ML-r2SCAN+D3 gives amorphous Si11Sb3As74Se12 (remark: a learned potential made the glass) a formation energy of 0.01 eV/atom.
ML-r²SCAN gives Sc3MgH6 (space group R-3m) a resistivity at 300 K of 32.1 μΩ cm.
ML-r²SCAN gives zinc(11-21) surface (space group #191) a surface energy of 0.62 J/m².
ML-r²SCAN predicts that VZrB (space group #187) has a formation energy of -0.45 eV per atom.